Estimates from a network trained on simulations:

ML-r2SCAN gives Ag2Mg6YCa5Sr6 (space group Cc) an imaginary relative permittivity (2nk) at 633 nm of 6.7.
ML-r2SCAN predicts that Ga2Ni (space group Im-3m) has an imaginary relative permittivity (2nk) at 633 nm of 11.5.